# Predictions of a model fitted to DFT for real and hypothetical materials (not first-principles results)

1. orthorhombic InVMo$_2$O$_6$(100) in Amm2, no. 38: ML-r²SCAN WF 4.6 eV
2. RuIr3O8 in Immm, (001) surface: ML-r2SCAN+rVV10 WF 5.8 eV
3. orthorhombic La$_5$Sn$_4$(011) in Pnma, no. 62: ML-r²SCAN WF 3.2 eV
4. orthorhombic CaLaGe$_3$(101) in Cmcm, no. 63: ML-r²SCAN WF 3.5 eV